Estimated by a model fitted to DFT

P3121 GeO2(10-10) on F-43m BN(110) by estimated r2SCAN+rVV10 => ideal work of separation 1.6 J/m²
film of P6/mmm YB2(10-11) on Fm-3m ZrC(100) by estimated r2SCAN+rVV10 => ideal work of separation 2.3 J/m²
Sr(111)/Mo2N(101) interface by estimated r2SCAN+rVV10 (remark: this method has passed no lab check, and failed one on pairs that react) => ideal work of separation 2.5 J/m²
film of Im-3m Cr(100) on Fd-3m SrPd2(111) by estimated r2SCAN+rVV10 => ideal work of separation 2 J/m²
film of Fm-3m CoSi2(111) on R-3m NaScO2(10-14) by estimated r2SCAN+rVV10 (remark: this method failed a lab check: work of separation) => ideal work of separation 1 J/m²
P4/nmm ZrS(001) on Fm-3m NaF(100) by estimated r2SCAN+rVV10 (remark: this method failed a lab check: work of separation) => ideal work of separation 0.3 J/m²
film of P6_3/mmc BaAgP(0001) on I4_122 CdAs2(100) by estimated r2SCAN+rVV10 => ideal work of separation 1.6 J/m²
film of Fd-3m MgCu2(111) on P3_121 GeO2(01-11) by estimated r2SCAN+rVV10 (remark: this method failed a lab check: work of separation) => ideal work of separation 3.1 J/m²
film of Fm-3m Pd(111) on P-4m2 InGaAs2(100) [zincblende (110)] by estimated r2SCAN+rVV10 (remark: this method failed a lab check: work of separation) => ideal work of separation 2.4 J/m²
Sc(0001)/KCl(001) interface by estimated r2SCAN+rVV10 (remark: this method failed a lab check: a work of adhesion's change between two substrates) => ideal work of separation 0.5 J/m²
film of P-4m2 Ga2AsP(001) [zincblende (100)] on P-3m1 BaMg2As2(0001) by estimated r2SCAN+rVV10 => ideal work of separation 1.1 J/m²
film of Fm-3m CoSi2(111) on P6_3/mmc Hf(10-11) by estimated r2SCAN+rVV10 => ideal work of separation 4.1 J/m²
film of R-3c TeO3(01-12) on R-3c LaAlO3(11-20) by estimated r2SCAN+rVV10 => ideal work of separation 3.1 J/m²
film of Pm-3n Nb3Au(100) on Pm-3m LaZn(110) by estimated r2SCAN+rVV10 => ideal work of separation 2.8 J/m²
film of Fd-3m LiGa(111) on Pa-3 RuTe2(111) by estimated r2SCAN+rVV10 (remark: this method failed a lab check: work of separation) => ideal work of separation 1.6 J/m²
film of Cmcm NiB(010) on I-4 Cu2ZnSnSe4(100) by estimated r2SCAN+rVV10 (remark: this method failed a lab check: work of separation) => ideal work of separation 1.2 J/m²
film of P4/mbm Mo3B2(201) on Pm-3m VTc(110) by estimated r2SCAN+rVV10 => ideal work of separation 5.7 J/m²
P63/mmc Ta2GaC(0001) on Pmn21 Cu2MgSiSe4(010) by estimated r2SCAN+rVV10 (remark: this method failed a lab check: work of separation) => ideal work of separation 2.4 J/m²
film of P6/mmm YbSi2(11-21) on P6_3mc MoN(10-11) by estimated r2SCAN+rVV10 => ideal work of separation 2.5 J/m²
film of Pm-3n Cr3Si(111) on I4/mcm TiSb2(112) by estimated r2SCAN+rVV10 => ideal work of separation 3.6 J/m²
Pm-3m Ti3AlN(110) on Pnma TiB(001) by estimated r2SCAN+rVV10 => ideal work of separation 5.1 J/m²
film of P4/nmm InBi(001) on Cmc2_1 WP2(010) by estimated r2SCAN+rVV10 => ideal work of separation 0.8 J/m²
film of Pbcn Mo2C(010) on P2_13 RhSi(110) by estimated r2SCAN+rVV10 => ideal work of separation 3.8 J/m²
Fm-3m TiN(100) on Pm-3m Ti3InN(111) by estimated r2SCAN+rVV10 => ideal work of separation 2.5 J/m²